# Machine-learning estimates (not first-principles results)

ML-r2SCAN gives CdScIrO6 (space group P21) (at 300 K) a percentage contribution of tunneling to thermal conductivity of 7.7.
ML-r2SCAN+rVV10 predicts that C16H22V3N2O20Nb4 (space group P-1, #2) has a volume dependence of the magnetic moment, ∂ln m/∂ln V of 0.06.
ML-r2SCAN gives KNd2NbO6 (space group C2/m, #12) (for T = 300 K) a frequency below which phonons contribute 50% of κL of 53.4 1/cm.
ML-r2SCAN gives Fe2Co2RuPtAl2 (space group P-4m2) a reflectance at a wavelength of 650 nm of 55.3 %.
ML-r2SCAN predicts that La3Y2FeRh (space group C2/c, #15) has a spin polarisation of the current of 4 %.
ML-r2SCAN gives Ac6Sc4Se3O12 (space group P63/m, #176) a largest gap in the vibrational density of states (VDOS) of 25 1/cm.
ML-r2SCAN+rVV10 predicts that Ru(0001) on MoB(110) (α-MoB structure) (remark: this method failed a lab check) has a work of adhesion (capped at twice the metal surface energy) of 4.69 J/m2.
ML-r2SCAN+rVV10 gives Pb4MgS5 (space group R-3m, #166) a pressure derivative of the band gap of -49 meV/GPa.
ML-r2SCAN+rVV10 predicts that Ir(001) on MoB(112) (α-MoB structure) (remark: this method failed a lab check) has a Young–Dupré contact angle of 58 deg.
ML-r2SCAN gives Zr3Zn5InIr2Au2 (space group R3, #146) a VLT (10 nm film) of 20.9 %.
ML-r2SCAN predicts that Mg2SiAg2GeO7 (space group P-31m, #162) has a valence band DOS mass of 5.9 mₑ.
ML-r2SCAN gives Y2Pd5Ge (space group I4mm, #107) a hyperbolic window width of 0.000 eV.
ML-r2SCAN predicts that CrGa5Ir2Au2 (space group Cm, #8) has a ν of 0.346.
ML-r2SCAN predicts that Mg3HfRh8 (space group R3m) has an ε1 at 633 nm of -16.0.
ML-HSE06 gives Ba3SrMn2F14 (space group Pmc21, #26) a predicted minimum direct energy gap of 3.85 eV.
ML-r2SCAN gives MgTi2NbN4 (space group Cmmm) a θ_Debye of 890 K.